Machine-learning estimates, not calculations

Within surrogate HSE06, the complex formed by a substitutional C impurity at the Al site and Cu at an interstitial site in corundum (alumina) (remark: shallow levels aren't counted) is found to have a transition level ε(0/-2) measured from the VBM of 5.49 eV.
The complex formed by a substitutional Cu impurity at the Ga site and a substitutional Y impurity at the Ga site in monoclinic gallium oxide was studied in ML-estimated HSE06, where its association energy (positive means attraction) for (Cu_Ga-Y_Ga) (q = +1) from Cu_Ga (q = +1) + Y_Ga (q = 0) equals 0.16 eV.
Within ML-estimated HSE06, the complex formed by a substitutional S impurity at the N site and Fe at an interstitial site in 2H-aluminum nitride is found to have an association energy (positive means attraction) for E_F at the CBM of 0.36 eV.
Within ML-estimated r2SCAN, interstitial Zn diffusion in carbon (C) [Fd3̄m, no. 227] (diamond-cubic, neutral) is found to have a migration barrier of 2.59 eV.
The complex formed by Fe at an interstitial site and a native Si interstitial in c-silicon was studied in estimated HSE06, where its association energy (positive means attraction) for E_F at midgap equals 1.22 eV.
Within ML-estimated HSE06, interstitial vanadium diffusion in silicon carbide (SiC) [P6₃mc, no. 186] (4H, neutral) is found to have a migration barrier of 2.82 eV.
Interstitial Fe next to interstitial vanadium (V, which isn't a vacancy) in wurtzite ZnO [P63mc] was studied in estimated HSE06, where its association energy (positive means attraction) for (Feᵢ-vanadiumᵢ) (q = +5) from Feᵢ (q = +2) + vanadiumᵢ (q = +3) equals -1.95 eV.
Cl on N's site next to Cl on N's site in wurtzite GaN [P63mc] was studied in ML-estimated HSE06 (remark: shallow levels aren't counted), where its transition level ε(+2/0) measured from the VBM equals 3.09 eV.
The complex formed by a substitutional B impurity at the Zr site and a substitutional Ti impurity at the Zr site in monoclinic zirconia was studied in ML-predicted HSE06 (remark: shallow levels aren't counted), where its transition level ε(0/-1) measured from the VBM equals 1.04 eV.
The complex formed by Li at an interstitial site and Na at an interstitial site in alpha-quartz silica was studied in ML-HSE06, where its association energy (positive means attraction) for neutral defects equals 3.48 eV.
The complex formed by a substitutional S impurity at the O site and a substitutional Si impurity at the O site in hafnium oxide (HfO₂) [Pca2₁, no. 29] was studied in estimated HSE06 (remark: shallow levels aren't counted), where its transition level ε(+6/+4) measured from the VBM equals 2.39 eV.
C on Sr's site next to Li on Ti's site in tetragonal SrTiO3 [I4/mcm] was studied in estimated HSE06, where its association energy (positive means attraction) for (C_Sr-Li_Ti) (q = -3) from C_Sr (q = 0) + Li_Ti (q = -3) equals 0.49 eV.